{"compound": "GeTi2Se6", "space_group": "Cc", "system": "at 300 K", "method": "ML-r²SCAN", "lattice thermal conductivity κ_pure of isotopically pure material [W/(m·K)]": 2.14}
{"compound": "BiCrBPTe6", "space_group": "P-1", "system": "P vacancy defect (v_P)", "method": "ML-r²SCAN+rVV10 with HSE06 band edges", "remark": "further charges may be stable", "(1+/0) CTL above the VBM [eV]": 0.33}
{"compound": "Na2ZnV2O7(100)", "space_group": "P-421m", "method": "ML-r²SCAN+U", "specific surface energy [J/m²]": 0.59}
{"compound": "ZrVSi/GaAs(110) interface", "method": "ML-r²SCAN", "interface energy E_int [J/m²]": 0.30}
{"compound": "FeTiSnO6", "space_group": "P2", "method": "ML-r²SCANh", "low-frequency dielectric constant": 30.6}
{"compound": "largely disordered Au3Hf on amorphous Al2O3 with 7 O/nm² between them", "method": "ML-r²SCAN", "remark": "a learned potential made the glass", "work of separation with slabs frozen at the interface geometry [J/m²]": 3.81}
{"compound": "N2H4AlCl4Cu", "space_group": "Pna21", "method": "ML-r²SCAN+rVV10", "electron effective mass m* [m_0]": 0.77}
{"compound": "Ta6RuZn(221)", "space_group": "Pm-3", "method": "ML-r²SCAN", "work function φ [eV]": 3.95}
{"compound": "β-Al0.75In0.25GaO3/β-Al1.25In0.25Ga0.5O3 on β-Al0.5Ga1.5O3(010)", "method": "an ML model of a dielectric-dependent hybrid + SOC", "remark": "this method failed a lab check", "conduction band offset of β-Al1.25In0.25Ga0.5O3 with respect to β-Al0.75In0.25GaO3 [eV]": 0.24}
{"compound": "La4Si4MoP2RuRh4", "space_group": "Cm", "method": "ML-r²SCAN", "intrinsic resistivity at 300 K [μΩ-cm]": 66}
{"compound": "Cmcm NbB(010) on Pnma YF3(101)", "method": "ML-r²SCAN+rVV10 with HSE06 band edges", "remark": "this method failed a lab check", "n-type barrier height [eV]": 2.70}
{"compound": "CaYCuTeSe2", "space_group": "Cmcm", "system": "N on Se's site, in the growth that favours it most", "method": "ML-r²SCAN+rVV10 with HSE06 band edges", "remark": "further charges may be stable", "defect formation energy with EF halfway between the VBM and CBM [eV]": 2.06}